Estimated by a model fitted to DFT

4H-SiC [P63mc], Sc on Si's site next to interstitial Be | ML-predicted HSE06 hybrid DFT | complex binding energy (positive if bound) for Fermi level in the middle of the gap: 1.96 eV
2H-WSe₂, copper interstitial neighboring a magnesium-for-tungsten substitution (Cuᵢ–Mg_W) | ML-estimated HSE06 hybrid DFT (remark: shallow levels aren't counted) | (0/+1) donor level above the valence band: 0.04 eV
wurtzite BeO [P6₃mc, No. 186], nitrogen-for-oxygen substitution neighboring a carbon-for-beryllium substitution (NO–CBe) | ML-estimated HSE06 hybrid DFT (remark: shallow levels aren't counted) | (-3/-1) transition level above the valence band: 8.07 eV
Sc2O3 [Ia-3], W migration by the interstitial mechanism, bixbyite, charge +1 | surrogate r2SCAN meta-GGA | migration barrier: 1.97 eV
anatase TiO₂ [I4₁/amd, No. 141], tin-for-titanium substitution neighboring a magnesium-for-titanium substitution (SnTi–MgTi) | ML-HSE06 hybrid DFT (remark: shallow levels aren't counted) | (0/+1) donor level above the valence band: 0.81 eV
zinc-blende SiGe [F-43m], N on Ge's site next to N on Si's site, an ordered alloy | ML-HSE06 hybrid DFT | complex binding energy (positive if bound) for N_Ge× + N_Si× ⇌ (N_Ge–N_Si)×: 1.85 eV
HfO2 [Pca21], Mg on Hf's site next to interstitial Cr | ML-HSE06 hybrid DFT | complex binding energy (positive if bound) for Mg_Hf′′ + Crᵢ•••• ⇌ (Mg_Hf–Crᵢ)••: 2.87 eV
zircon-type ZrSiO₄ [I4₁/amd, No. 141], sulfur hopping between interstitial positions, doubly negative | ML-estimated r2SCAN meta-GGA | migration barrier: 0.43 eV
cubic ZnS, fluorine-for-sulfur substitution neighboring a carbon-for-sulfur substitution (FS–CS) | ML-estimated HSE06 hybrid DFT | complex binding energy (positive if bound) for neutral defects: 2.61 eV
Si, cobalt interstitial neighboring a substitutional tellurium dopant (Coᵢ–Te_Si) | ML-HSE06 hybrid DFT | complex binding energy (positive if bound) for Te_Si• + Coᵢ• ⇌ (Te_Si–Coᵢ)••: -0.22 eV
HfZrO₄ [Pc, No. 7], manganese interstitial neighboring a carbon interstitial (Mnᵢ–Cᵢ), ordered alloy | surrogate HSE06 hybrid DFT | complex binding energy (positive if bound) for Fermi level in the middle of the gap: 0.28 eV
low quartz (SiO₂), oxygen self-interstitial neighboring a boron-for-silicon substitution (Oᵢ–B_Si) | ML-HSE06 hybrid DFT (remark: shallow levels aren't counted) | (-1/0) acceptor level above the valence band: 3.25 eV
2H-WS₂ [P6₃/mmc, No. 194], hafnium-for-tungsten substitution neighboring a chlorine-for-sulfur substitution (HfW–ClS) | ML-HSE06 hybrid DFT | complex binding energy (positive if bound) for Cl_S• + Hf_W′′ ⇌ (Cl_S–Hf_W)′: 1.49 eV
zinc-blende GaAs [F-43m], Cl on As's site next to Zr on Ga's site | estimated HSE06 hybrid DFT | complex binding energy (positive if bound) for Cl_As•• + Zr_Ga• ⇌ (Cl_As–Zr_Ga)•••: -0.47 eV
GaP, ruthenium hopping between interstitial positions, triply positive | ML-predicted HSE06 hybrid DFT | migration barrier: 1.62 eV
hexagonal La₂O₃, iron interstitial neighboring a lanthanum-on-oxygen antisite (Feᵢ–La_O) | estimated HSE06 hybrid DFT (remark: shallow levels aren't counted) | (+5/+6) transition level above the valence band: 2.2 eV
ZnTe, V_Zn-mediated Hf_Zn diffusion, doubly negative | surrogate r2SCAN meta-GGA | migration barrier: 1.46 eV
h-BN [P6₃/mmc, No. 194], manganese interstitial neighboring a carbon-for-boron substitution (Mnᵢ–C_B) | ML-HSE06 hybrid DFT (remark: shallow levels aren't counted) | (-2/-1) double acceptor level above the valence band: 5.41 eV
monoclinic Ga₂O₃, potassium interstitial neighboring a sulfur-for-oxygen substitution (Kᵢ–S_O) | ML-predicted HSE06 hybrid DFT (remark: shallow levels aren't counted) | (+3/+5) transition level above the valence band: 0.87 eV
theta-Al₂O₃, strontium-for-aluminum substitution neighboring a hafnium-for-aluminum substitution (SrAl–HfAl) | ML-estimated HSE06 hybrid DFT | complex binding energy (positive if bound) for neutral defects: 5.18 eV
rhombohedral YOF [R3̄m, No. 166], sodium hopping between interstitial positions, singly positive | surrogate HSE06 hybrid DFT | migration barrier: 1.88 eV
cassiterite (SnO₂), fluorine interstitial neighboring a zinc-for-tin substitution (Fᵢ–Zn_Sn) | surrogate HSE06 hybrid DFT (remark: shallow levels aren't counted) | (-1/0) acceptor level above the valence band: 0.92 eV
GaN, zirconium-for-gallium substitution neighboring a lanthanum-for-gallium substitution (ZrGa–LaGa) | estimated HSE06 hybrid DFT | complex binding energy (positive if bound) for Fermi level at the conduction band minimum: 0.11 eV
rutile GeO₂ [P4₂/mnm, No. 136], scandium-for-germanium substitution neighboring a gallium-for-germanium substitution (ScGe–GaGe) | estimated HSE06 hybrid DFT (remark: shallow levels aren't counted) | (-1/0) acceptor level above the valence band: 0.67 eV
AlAs, oxygen hopping between interstitial positions, net charge 0 | ML-r2SCAN meta-GGA | migration barrier: 2.06 eV
monoclinic ZrO2 [P21/c], Ca on Zr's site next to Mo on Zr's site | estimated HSE06 hybrid DFT | complex binding energy (positive if bound) for Fermi level in the middle of the gap: 1.06 eV
diamond (C), sodium interstitial neighboring the carbon self-interstitial (Naᵢ–Cᵢ) | ML-estimated HSE06 hybrid DFT | complex binding energy (positive if bound) for Cᵢ× + Naᵢ• ⇌ (Cᵢ–Naᵢ)•: 1.38 eV
InGaZnO₄ [P2/m, No. 10], zinc-on-oxygen antisite neighboring a sodium-for-indium substitution (ZnO–NaIn), ordered alloy | surrogate HSE06 hybrid DFT | complex binding energy (positive if bound) for Na_In′ + Zn_O•••• ⇌ (Na_In–Zn_O)•••: 3.63 eV
2H-MoS₂, nitrogen-for-sulfur substitution neighboring a beryllium-for-molybdenum substitution (NS–BeMo) | estimated HSE06 hybrid DFT | complex binding energy (positive if bound) for Be_Mo′′ + N_S′ ⇌ (Be_Mo–N_S)′′′: -0.73 eV
cubic Y2O3 [Ia-3], As on Y's site next to Sn on Y's site | surrogate HSE06 hybrid DFT | complex binding energy (positive if bound) for As_Y•• + Sn_Y• ⇌ (As_Y–Sn_Y)•••: 0.12 eV
tetragonal SnO [P4/nmm, No. 129], iron hopping between interstitial positions, triply positive | estimated r2SCAN meta-GGA | migration barrier: 0.75 eV
wurtzite ZnO [P63mc], As on O's site next to interstitial Ni | estimated HSE06 hybrid DFT | complex binding energy (positive if bound) for As_O• + Niᵢ• ⇌ (As_O–Niᵢ)••: 0.62 eV